* ScAlN2(010) [wurtzite (10-10)] with a NbAu2(11-20) overlayer: ML-r2SCAN+rVV10 (remark: this method failed a lab check) ideal work of separation (W_sep) 2.6 J/m2
* CaS(100) with a WB(001) overlayer: ML-r2SCAN+rVV10 (remark: this method failed a lab check) ideal work of separation (W_sep) 1.0 J/m2